# ML estimates for real and hypothetical materials (not simulated directly)

Within ML-DFT (r2SCAN), the CdS (000-1)/TaGe2 interface is found to have an energy per unit interface area of 1.04 J m⁻².
CuInZrS3 (P21/m) was studied in ML-DFT (r2SCAN), where its electronic part of the relative permittivity at the r²SCAN level equals 9.8.
The (100) surface plane of terbium indium zirconium sulfide (TbInZrS5) (#14) (from the bulk band edges) was studied in ML-hybrid DFT (HSE06) (remark: 4f levels left out), where its IP equals 6.50 eV.
Within ML-HSE06+SOC, the AlAs0.1875P0.8125/Al0.4375Ga0.5625As interface on GaAs(001) (remark: this method failed a lab check) is found to have a valence band offset ΔEv (positive if lower in Al0.4375Ga0.5625As) of -0.59 eV.